compound  space group  case  theory  remark  result
Bi7Nb9PuO36  Pbcm  -  ML-r2SCAN  -  optical dielectric constant calculated with r2SCAN 5.99
a-Zr0.9Pr0.1O1.67N0.19 deposited on gallium nitride  -  -  ML-r2SCAN with hybrid band edges  a learned potential made the glass; this method failed a lab check; 4f levels left out  conduction band discontinuity (insulator minus the semiconductor) 1.15 eV
Fm-3m Pt(110) on Fm-3m Li2Se(110), fit 3  -  -  ML-r2SCAN+rVV10 with HSE06 band edges  this method failed a lab check  φ_Bn 1.79 eV
TcRb2I4Cl2 (101) surface  I4/mmm  -  an ML model of the study of adsorption in HSE06+D4 (starting from r2SCAN's structures)  -  HSE06-D4 adsorption energy of CO -0.26 eV
melt-quenched amorphous Mo21As21Se58  -  -  ML-r2SCAN with HSE06's shift  a learned potential made the glass; this method failed a lab check  predicted Tauc gap 1.66 eV
C14H10O2N2Cl2  P-1  -  ML-r2SCAN+rVV10  -  predicted band-gap energy 2.57 eV
Cu2SiSeS2  Cmc21  interstitial H atom  an ML model of the study of a defect (r2SCAN, against HSE06's band edges)  further charges may be stable  defect formation energy at mid-gap under the most favorable growth conditions 1.54 eV
melt-quenched amorphous Si0.65Al0.35O0.912N0.608  -  -  an ML model of a learned potential  -  specific mass 2.76 g/cm³
lithium oxide  Fm-3m  substitutional vanadium impurity at the Li site  ML-DD-RSH-CAM  further charges may be stable  transition level ε(-1/0) measured from the VBM 7.89 eV
orthorhombic Bi2GeO5(100) on a rhombohedral RbLaO2(10-11) substrate, coincidence cell 2  -  -  ML-r2SCAN+rVV10  this method failed a lab check  work of separation (WoS) 1.06 J/m2
In0.25Ga0.75As0.625P0.375/GaAs0.5P0.5 heterojunction on a (001) Al0.75Ga0.25P substrate  -  -  ML-HSE06 + SOC  this method failed a lab check  CBM of the second layer relative to the first layer 0.20 eV
Li3Au2Al3  R3m  (0001) surface  ML-r2SCAN+rVV10  -  surface energy per unit area 0.95 J/m2
Ga4Mn2Hf  I4/mmm  -  ML-r2SCAN  -  shear modulus G 67 GPa
melt-quenched amorphous Se52S48  -  -  ML-r2SCAN+rVV10  a learned potential made the glass  Young's modulus 10.6 GPa
rhodium ditelluride–1L-GeSe interface  -  -  ML-r2SCAN+rVV10 with HSE06 band edges  this method failed a lab check  φ_Bn 1.54 eV
ZnMg4O5  I-4m2  O vacancy  ML-r2SCAN with HSE06 band edges  further charges may be stable  transition level ε(-1/0) measured from the VBM 4.93 eV
bismuth antimonate  C2/c  substitutional La impurity at the Bi site  ML-r2SCAN with HSE06 band edges  further charges may be stable  transition level ε(0/+1) measured from the VBM 0.61 eV
melt-quenched amorphous Al0.79B0.21O1.018N0.321  -  -  ML-r2SCAN+rVV10  a learned potential made the glass  Young's modulus 160 GPa
Co3YbP2 (001) surface  Pmmn  -  ML-r2SCAN  -  N adsorption energy (r2SCAN) -0.72 eV
Sc9Na2B16  P-3m1  interchange of one Na atom and one B atom, charge: 0  ML-r2SCAN  -  formation energy of a close antisite pair 4.19 eV
HgBa2Se2  P-43m  Ba interstitial migration, ion charge: 2, path: the easiest  ML-HSE06 on a learned potential's paths  -  migration energy 0.65 eV
melt-quenched amorphous 40.8Ta2O5·38SiO2·21.1ZrO2  -  -  ML-r2SCAN  a learned potential made the glass  zero-frequency dielectric constant 13.1
VCa7Si4O17F  Pc  interstitial H atom, optimal growth conditions for forming the defect  ML-r2SCAN with HSE06 band edges  further charges may be stable  formation energy for E_F in the middle of the band gap 0.30 eV
Pt7OsIrCd  I-4  -  ML-r2SCAN  -  free-carrier plasma frequency 3.55 eV
LuScAc2O6  P21/c  -  ML-r2SCAN  -  E_f -3.80 eV per atom
Ir2Ca2BaH12Te (110) surface  P21/m  -  ML-r2SCAN  -  surface energy per unit area 0.29 J/m2
AlAs0.9375P0.0625/Al0.1875Ga0.8125As on InP(001)  -  -  ML-HSE06 + SOC  this method failed a lab check  VBM of the first layer relative to the second layer -0.48 eV
Ga5FeAl4  P4/mmm  -  ML-r2SCAN  -  shear modulus G 24.3 GPa
P8H10CuN8O6  P-1  -  ML-r2SCAN+rVV10  -  m_h 15.4 mₑ
YS3  P-421m  (100) surface  ML-r2SCAN  -  ionisation energy 5.69 eV
sodium(110) in contact with sodium chloride (110)  -  -  ML-r2SCAN+rVV10  this method failed a lab check  interfacial cleavage energy 0.30 J/m2
vanadium(110) in contact with hafnium silicate (100)  -  -  ML-r2SCAN+rVV10 with HSE06 band edges  -  φ_Bn 2.39 eV